Estimates only: a machine-learned model predicted what each named method would give, and no value below is a calculation or measurement. Some random noise has been added.

[ML-r2SCAN] The segregation energy (final minus initial energy as the dopant leaves the semiconductor interior for the best interface site) for one O atom in an interstitial position at an interface site in the Ga/Si(110) stack (remark: an idealized interface) is -0.4 eV.
In the case of the defect in germanium made by adding a single vanadium interstitial to a monovacancy with three Zn substituted in its first shell, the interstitial detachment energy (cost of moving the added interstitial far from the cluster, all species neutral) from ML-HSE06 is 2.4 eV.
If you need the binding energy of the added interstitial for the complex formed when the Zr_i defect joins a cluster of one In substituted next to a vacancy in Si (Fd-3m) (remark: all defects neutral), ML-HSE06 gives 2.7 eV.
Density functional theory with ML-HSE06 puts the attachment energy (one extra neutral interstitial joining a neutral cluster, positive if bound) for germanium containing an extra Li atom between lattice sites attached to a vacancy decorated with three C on adjacent substitutional sites at 2.79 eV.
If ML-r2SCAN is used for the Te-on-Si substitution at the interface of NbIr on SiGe(001) (remark: an idealized interface), the resulting segregation energy (final minus initial energy as the dopant leaves the semiconductor interior for the best interface site) is -1.6 eV.
Density functional theory with ML-r2SCAN puts the relaxed separation energy per unit area for NiAl(110)/CoSi2(110) (fluorite structure) with an amount of F equivalent to 0.50 ML between film and substrate (remark: not checked against measurements) at 0.2 J/m².
Here the neutral binding energy (referenced to the two isolated neutral defects, positive if pairing is favoured) for zinc-blende GaP with the Ca-on-Ga substitution sitting right next to substitutional Zr on the Ga site is given by ML-HSE06 as 2.11 eV.
ML-HSE06 predicts the neutral-pair binding energy (positive when the pair is more stable than its separate neutral parts) for the first-neighbour pair formed by the Ag interstitial and the Li_i defect in rutile SnO2 to be 1.0 eV.
System: substitutional Sb on the Si site where Rh meets SiGe(001) (remark: an idealized interface); functional: ML-r2SCAN; bulk-to-interface segregation energy: -0.9 eV.
The ML-HSE06 data give the pair stabilization energy (energy saved by combining two neutral defects into a neutral complex) for the Si-on-Hf substitution directly beside the Al-on-Zr substitution in Hf0.5Zr0.5O2 in hafnia's polar orthorhombic form, with Hf and Zr in alternate (001) planes as 0.7 eV.
In this work, the neutral-pair binding energy (positive when the pair is more stable than its separate neutral parts) for Cu on the Ge sublattice with As on the Si sublattice as its nearest neighbour in SiGe at the ML-HSE06 level is about 1.33 eV.
Property: interface segregation energy; system: interstitial F at the boundary between Si(111) and a film of Zr5Si3 (remark: an idealized interface); ML-r2SCAN value: -2.8 eV.
For a single Ta atom replacing Ge next to one vanadium atom in an interstitial position in rutile GeO2 (remark: all defects neutral), ML-HSE06 gives the defect-defect binding energy as 0.35 eV.
Turning to the N_i defect located at the SiGe(110)/Re boundary (remark: an idealized interface), the ML-r2SCAN segregation energy amounts to about -1.66 eV.
For the nearest-neighbour pair of Cl substituting for O and one O atom in an interstitial position in litharge-type SnO, we find the ML-HSE06 complex binding energy (sum of the two neutral formation energies minus that of the neutral pair) to be about 0.03 eV.
